Formula; Space group; Method; V/N [A^3/atom]
Nd3Zn2Cu3Hg4Te12; P-1; ML-r2SCAN; 30
CeSc2In2Mo; P42/mmc; ML-r2SCAN; 24
AcHfSc7N9; P-4m2, no. 115; ML-r2SCAN; 13
Rh2VRe3; R-3m, no. 166; ML-r2SCAN; 14